Estimated by a model fitted to DFT

Calculations on a cubic Co2MnGa (111)/tetragonal Pr2O2Te (101) junction with estimated r2SCAN+rVV10 (remark: this method failed a lab check: work of separation) yield a separation work of 1.58 J/m2.
Calculations on a hexagonal Hf (10-11)/cubic LaPb3 (100) junction with estimated r2SCAN+rVV10 yield a separation work of 2.39 J/m2.
Calculations on a cubic MgAl2O4 (110)/orthorhombic LaInO3 (100) junction with estimated r2SCAN+rVV10 yield a separation work of 2.28 J/m2.
With estimated r2SCAN+rVV10, we obtain for an orthorhombic BaPd (010)/cubic MgTe2 (100) junction (remark: this method failed a lab check: work of separation) a separation work of 1.6 J/m2.
Calculations on a face-centered cubic Pt (100)/tetragonal BaMoO4 (001) junction with estimated r2SCAN+rVV10 (remark: this method failed a lab check: work of separation) yield a separation work of 0.9 J/m2.
With estimated r2SCAN+rVV10, we obtain for an orthorhombic Y4C5 (100)/tetragonal GeO2 (110) junction (remark: this method failed a lab check: work of separation) a separation work of 1.87 J/m2.
With estimated r2SCAN+rVV10, we obtain for Fm-3m HfC(100) on F-43m GaN(100) (remark: this method failed a lab check: work of separation) a separation work of 3.22 J/m2.
With estimated r2SCAN+rVV10, we obtain for a cubic NdSe (100)/tetragonal Ba2ZrO4 (001) junction (remark: this method failed a lab check: work of separation) a separation work of 1.26 J/m2.
Calculations on a cubic YbHg (110)/rhombohedral Bi2Te2S (0001) junction with estimated r2SCAN+rVV10 (remark: this method failed a lab check: work of separation) yield a separation work of 1.13 J/m2.
With estimated r2SCAN+rVV10, we obtain for a cubic ZrN (100)/trigonal SnSe2 (0001) junction (remark: this method failed a lab check: work of separation) a separation work of 1.55 J/m2.
With estimated r2SCAN+rVV10, we obtain for a monoclinic CuAl (001)/marcasite-type NiSb2 (010) junction a separation work of 1.68 J/m2.
Calculations on an orthorhombic Hf3AlN (021)/orthorhombic SnS (100) junction with estimated r2SCAN+rVV10 (remark: this method failed a lab check: work of separation) yield a separation work of 2.13 J/m2.